Formula & Symmetry & Case & Functional & Remark & Result \\
\hline
orthorhombic Cs$_4$BrCl$_3$ & Pmma, #51 & - & ML-r²SCAN+rVV10 & - & spacing of the two lowest CBs 0.39 eV \\
trigonal VLiTeN$_6$ & P-31c, #163 & - & ML-r2SCAN & - & d(log moment)/d(log volume) 1.08 \\
orthorhombic GaCu$_2$La$_3$ & Cmmm, #65 & - & ML-r2SCAN & - & √⟨v_F²⟩ 3.79 ×10⁵ m/s \\
film of Ta$_3$N$_5$(110) on CoF$_2$(100), coincidence cell 2 & - & - & ML-r²SCAN+rVV10 & - & interface dipole barrier -0.77 eV \\
monoclinic BeGdTlF$_6$ & P2$_1$/m, #11 & - & ML-r²SCAN shifted to the HSE06 gap & - & maximum theoretical PV efficiency for a 0.5-micrometer-thick absorber (direct absorption only) 0.0 % \\
tetragonal SnTi$_2$ZrC & P4/mmm, #123 & - & ML-r2SCAN & - & Im ε$_{inter}$ at ħω = 0.5 eV 59 \\
rhombohedral ZnRuNi$_2$Sc$_4$ & R-3m, #166 & - & ML-r2SCAN & - & Re ε$_r$ at 633 nm wavelength -0.2 \\
F-43m CdS(110) on P63mc AlN(10-10) & - & - & ML-r²SCAN+rVV10 & - & interface dipole barrier 0.50 eV \\
SrSnP2 & I-42d & P on Sn's site & ML-r²SCAN+rVV10 with HSE06 band edges & further charges may be stable & donor level (+/0) below E$_c$ 0.57 eV \\
NaRaTbBr6 & P2 & - & ML-HSE06 & 4f levels left out & estimated minimum vertical gap between the valence and conduction bands 5.51 eV \\
tetragonal Au$_2$YPo & I4/mmm, #139 & - & ML-r2SCAN & - & cohesive energy including spin-orbit coupling 3.80 eV per atom \\
triclinic CsHgHF$_6$ & P-1, #2 & - & ML-r2SCAN & - & cohesive energy including spin-orbit coupling 2.68 eV per atom \\